These notes report only estimates from a machine-learned model of what the named methods would give, not calculations or measurements. Some random noise has been added.

The ML-HSE06 pair binding strength (energy by which the neutral pair lies below its separate neutral constituents) for Co at a site normally held by Ga paired with Mo occupying one Ga site at nearest-neighbour distance in GaSb is 0.2 eV.
Question: For the La/SiGe(110) interface with In on the Si sublattice (remark: an idealized interface), what is the dopant segregation energy (positive if the dopant prefers the semiconductor interior to every interface site) in ML-r2SCAN? Answer: -0.7 eV.
For Mn at an interstitial site at the junction of amorphous B0.9Hf0.1O1.55 and Si(001) (remark: an idealized interface; a learned potential made the glass), we find the ML-r2SCAN dopant segregation energy (positive if the dopant prefers the semiconductor interior to every interface site) to be 0.19 eV.
ML-HSE06 | H at a site normally held by Ge as a nearest neighbour of Mn at an interstitial site in Ge | neutral-pair binding energy (positive when the pair is more stable than its separate neutral parts) | 3.3 eV
Density functional theory with ML-r2SCAN+rVV10 puts the work of separation after relaxation for an interface holding 7.9e14 atoms/cm² of O between In(101) and fluorite-type CeO2(111) (remark: this method failed a lab check: a work of adhesion's change between two substrates) at 1.3 J/m².
Property: segregation energy; system: the Cu_i defect in the interfacial region of V3Ge/Si(111) (remark: an idealized interface); ML-r2SCAN value: about -1.7 eV.
For the relaxed separation work for Ir(111) bonded to baddeleyite-type ZrO2(111) with O at an areal density of 9.1 nm^-2 in between (remark: this method failed a lab check: a work of adhesion's change between two substrates), the ML-r2SCAN+rVV10 value is 0.6 J/m2.
The ML-r2SCAN value of the relaxed separation energy per unit area for Bi(0001) in contact with ZrO2(101) (tetragonal zirconia structure) across an interface containing F impurities at 8.1e14 cm⁻² (remark: not checked against measurements) is 0.8 J/m2.
We consider the nearest-neighbour configuration of Mo at an interstitial site and Au at a site normally held by La in rhombohedral LaAlO3, for which the ML-HSE06 defect binding energy (pair and separate parts all uncharged, positive means bound) is 6.6 eV.
Within the ML-HSE06 approximation, the pair stabilization energy (energy saved by combining two neutral defects into a neutral complex) for a defect pair in quartz-type GeO2 with an extra Co atom between lattice sites next to one F atom in an interstitial position takes the value 4.9 eV.
